ML-r²SCAN+rVV10 with HSE06 band edges gives Ir (001) on a LaInO$_3$ (001) substrate an electron barrier of 1.80 eV.
ML-r²SCAN predicts that orthorhombic Ca$_3$Au$_4$Si$_4$ [Immm] has a plasma frequency of 4.35 eV.
ML-r²SCAN predicts that a ScGe/AlSb (001) Schottky junction has an interface energy of 0.42 J/m².
ML-r²SCAN with hybrid band edges predicts that MoTe$_2$ monolayer covered by amorphous B$_2$Ca$_2$O$_5$ (remark: a learned potential made the glass; this method failed a lab check) has an electron barrier of 3.03 eV.
ML-r²SCAN+rVV10 with HSE06 band edges gives Nb (110) on an YF$_3$ (111) substrate an electron barrier of 3.39 eV.
ML-r²SCAN predicts that amorphous Sb24Ge8S42Se26 (remark: a learned potential made the glass) has a static dielectric constant of 14.9.
ML-r²SCAN gives BaNb on amorphous ZrO2 (remark: a learned potential made the glass; this method failed a lab check) an effective work function of 3.53 eV.
ML-r²SCAN gives a film of crystalline Ta$_3$Ni on amorphous HfO$_2$ (remark: a learned potential made the glass; this method failed a lab check) an effective work function of 3.82 eV.